# Neural-network predictions for known or invented materials (not simulated directly)

Within ML-PBEsol + spin-orbit coupling, Ba₂MgIn₃ (space group I4̄m2) is found to have a resistivity at 300 K of 77 μΩ cm. Within ML-DFT (r2SCAN), the (112̄0) surface of SrY₂Zr₆GeN₁₂ (space group R3m) (from the bulk band edges) is found to have an ionization potential of 3.54 eV. the ruthenium(101̄0)–monolayer WSi₂N₄ interface was studied in ML-r2SCAN+rVV10 with HSE06 band edges (remark: this method failed a lab check), where its electron barrier equals 0.64 eV. Within an ML model of the study of a defect (r2SCAN, against HSE06's band edges), the point defect V_C in SiC (space group R3m) (remark: further charges may be stable) is found to have a defect's formation energy in mid-gap, under the growth that favours it of 3.45 eV.